# ML estimates

Crystal  Space group  Method  Birefringence Δn at 589 nm
CsScZn2F8  R32, #155  ML-r²SCAN shifted to the HSE06 gap  0.010
MgZn2WN4  Pmn2_1, #31  ML-r²SCAN shifted to the HSE06 gap  0.07
MnCo2VO6  P1, #1  ML-r²SCAN+U shifted to the HSE06 gap  0.7
RbAlTe2  I4/mcm, #140  ML-r²SCAN+rVV10 shifted to the HSE06 gap  0.20
K2Ta2(P2O7)3  P6_3/m, #176  ML-r²SCAN shifted to the HSE06 gap  0.03
Cs8Ag2P2S5  Immm  ML-r²SCAN+rVV10 shifted to the HSE06 gap  0.4
Ba2NaLa2ZrRu2O12  C2, #5  ML-r²SCAN shifted to the HSE06 gap  0.7
Sr4FeNbO8  P1, #1  ML-r²SCAN+U shifted to the HSE06 gap  0.03
Bi16CuZr15O56  P1  ML-r²SCAN shifted to the HSE06 gap  0.22
Cu2ZnSnSe3Te  P1, #1  ML-r²SCAN shifted to the HSE06 gap  0.3
C11H13Br2O5PZn  P21  ML-r²SCAN+rVV10 shifted to the HSE06 gap  0.14
CaPdPt2O6  P1, #1  ML-r²SCAN shifted to the HSE06 gap  0.3
Mg2Be2ON2  R-3m, #166  ML-r²SCAN+rVV10 shifted to the HSE06 gap  0.06
Rb4PaLi3S8  R-3m, #166  ML-r²SCAN shifted to the HSE06 gap  0.23
CsZnAlF6  Imma  ML-r²SCAN shifted to the HSE06 gap  0.004
Cs2YAlSi4O12  P-1, #2  ML-r²SCAN shifted to the HSE06 gap  0.014